Wherever a method is named below, the value is a machine-learned estimate of what it would give, not a calculation or measurement. Some random noise has been added.

Property: E_b (isolated defects minus complex) for neutral pair from neutral constituents; system: a vacancy of O next to Ni on Sc's site in cubic Sc2O3 (Ia-3); ML-estimated HSE06 value: 2.1 eV.
The impurity-modified work of separation obtained with ML-estimated r2SCAN+rVV10 for the nickel monoaluminide (110)/tantalum monoboride (111) junction incorporating 8.2 atoms/nm² of Si (remark: this method has passed no lab check, and failed one on pairs that react) is 2.2 J/m2.
With ML-estimated HSE06, the binding energy (positive if they attract) (between neutral defects) for interstitial vanadium complexed with interstitial S in quartz (silica) (P3₂21) is 4.6 eV.
Within the ML-estimated HSE06 approximation, the binding energy for neutral pair from neutral constituents (energy released on pairing) for a pair made of a Si vacancy and the Ni interstitial (V_Si–Ni_i) in hafnon (hafnium silicate) takes the value about 9.4 eV.
Note on indium(101) deposited over 1/3 ML of S on dinickel silicide (210) (remark: not checked against measurements): work of separation (relaxed separated slabs minus the joined interface, per unit area, with the impurity on its preferred side) with ML-estimated r²SCAN is 1.19 J/m2.
Entry for interstitial Co at the interface of silicon(001) with an overlayer of bismuth (arsenic type) (remark: an idealized interface): ML-estimated r²SCAN segregation energy (dopant energy at the best interface site minus that inside the semiconductor) = -0.6 eV.
The ML-estimated HSE06 result for the full dissociation energy (cost of separating the cluster into a vacancy and individual dopants, all neutral) of the Al3BiV complex in diamond-cubic Ge (Fd-3m) is 3.3 eV.
